| Compound | Functional | Remark | ε(0) |
|---|---|---|---|
| amorphous Sc96Hf4 oxide | ML-r2SCAN | a learned potential made the glass | 20.4 |
| amorphous Si-N-O (18 at.% N and 6 at.% O, balance Si, 2.454 g/cc) | ML-r2SCAN | a learned potential made the glass | 15.1 |
| amorphous SiYZrON (18.9 at.% Si, 17.7 at.% Y, 2.8 at.% Zr, 42.5 at.% O and 18.2 at.% N) | ML-r2SCAN | a learned potential made the glass | 13.7 |
| amorphous Hf82Lu18 oxynitride with 31% N | ML-r2SCAN | a learned potential made the glass | 21.9 |
| amorphous SiZnON (30 at.% Si, 7.5 at.% Zn, 52.5 at.% O and 10 at.% N) | ML-r2SCAN | a learned potential made the glass | 5.72 |
| amorphous Se-Si-As (28 at.% Si and 17 at.% As, balance Se) | ML-r2SCAN | a learned potential made the glass | 6.93 |
| amorphous Se-Mg-Si (29 at.% Mg and 24 at.% Si, balance Se) | ML-r2SCAN | a learned potential made the glass | 9.9 |
| amorphous Te-As-Na (23 at.% As and 13 at.% Na, balance Te) | ML-r2SCAN | a learned potential made the glass | 27.3 |
| amorphous tin indium bismuth oxide (Sn0.54In0.32Bi0.14O1.77) | ML-r2SCAN | a learned potential made the glass | 16.7 |
| amorphous Al-Ga-O (cation ratio Al:Ga = 64:36) | ML-r2SCAN | a learned potential made the glass | 9.6 |
| amorphous ITZO (In:Sn:Zn = 76:12:12) | ML-r2SCAN | a learned potential made the glass | 15.8 |
| amorphous Si0.407B0.593:H (9 at.% H, 2.037 g/cc) | ML-r2SCAN | a learned potential made the glass | 16.1 |
| amorphous zinc silicon tungsten oxide (Zn0.6Si0.27W0.13O1.53) | ML-r2SCAN | a learned potential made the glass | 9.8 |
| amorphous silicon boron aluminum oxide (Si0.72B0.17Al0.11O1.86) | ML-r2SCAN | a learned potential made the glass | 3.93 |
| amorphous Se-Te-Sb-Ga (28 at.% Te, 16 at.% Sb and 7 at.% Ga, balance Se) | ML-r2SCAN | a learned potential made the glass | 27.0 |
| amorphous titanium aluminum oxide (Ti0.59Al0.41O1.795) | ML-r2SCAN | a learned potential made the glass | 19.6 |
| amorphous silicon lanthanum yttrium oxide (Si0.68La0.27Y0.05O1.84) | ML-r2SCAN | a learned potential made the glass | 9.4 |
| amorphous Zn53Sb31Si16 oxide | ML-r2SCAN | a learned potential made the glass | 12.3 |
| amorphous S-Te-Ag (35 at.% Te and 25 at.% Ag, balance S) | ML-r2SCAN | a learned potential made the glass | 27.4 |
| amorphous Se83Y17 oxide | ML-r2SCAN | a learned potential made the glass | 9.5 |
| amorphous AlYON (42.7 at.% Al, 2.7 at.% Y, 27.3 at.% O and 27.3 at.% N) | ML-r2SCAN | a learned potential made the glass | 10.2 |
| amorphous Cu72Si28 oxide | ML-r2SCAN | a learned potential made the glass | 9.5 |
| amorphous Zn18As11Se71 | ML-r2SCAN | a learned potential made the glass | 11.1 |
| amorphous Te-H (27 at.% H, balance Te, 2.362 g/cc) | ML-r2SCAN | a learned potential made the glass | 26.6 |
| amorphous silicon boron magnesium oxide (Si0.75B0.18Mg0.07O1.84) | ML-r2SCAN | a learned potential made the glass | 4.04 |
| amorphous tungsten zinc oxide (W0.72Zn0.28O2.44) | ML-r2SCAN | a learned potential made the glass | 10.5 |
| amorphous NbZrLaON (18.6 at.% Nb, 9.8 at.% Zr, 6.7 at.% La, 42.2 at.% O and 22.7 at.% N) | ML-r2SCAN | a learned potential made the glass | 28.2 |
| amorphous HfMgON (34.5 at.% Hf, 5.6 at.% Mg, 30.6 at.% O and 29.4 at.% N) | ML-r2SCAN | a learned potential made the glass | 23.5 |
| amorphous In62Te38 oxide | ML-r2SCAN | a learned potential made the glass | 16.9 |
| amorphous As75In8Te17 | ML-r2SCAN | a learned potential made the glass | 21.4 |
| amorphous Hf65Si27Nb8 oxynitride with 42% N | ML-r2SCAN | a learned potential made the glass | 18.8 |
| amorphous Te-Se-Si (33 at.% Se and 13 at.% Si, balance Te) | ML-r2SCAN | a learned potential made the glass | 18.4 |